Values estimated by a neural network.

formula  space group  functional  static dielectric constant
layered lithium trititanate  -  ML-r²SCAN  23.1
aluminium arsenite (AlAsO3)  R-3  ML-r²SCAN  6.42
dibismuth trimolybdenum dodecaoxide (Bi2Mo3O12)  P-4  ML-r²SCAN  30.4
praseodymium oxyselenide (Pr2O2Se)  P-3m1  ML-r²SCAN  13.9
Al3Zn2Cd4Ag3S12  P1  ML-r2SCAN and r2SCAN+rVV10  8.5
lithium indium double molybdate (LiInMo2O8)  P3_112  ML-r²SCAN  8.3
Sr6YRh(BO3)6  R-3  ML-r²SCAN  10.3
YBiO2S  P2_1/m  ML-r²SCAN  23.7
M'-type europium tantalate  -  ML-r²SCAN  17.1
Sr2(PO4)I  P2_1/c  ML-r²SCAN  8.3
Cs9NaMn8F27  P63/mmc  ML-r2SCAN+U and HSE06  8.1
CoIn6O12  R-3  ML-r2SCAN+U, with HSE06's ε∞  24.4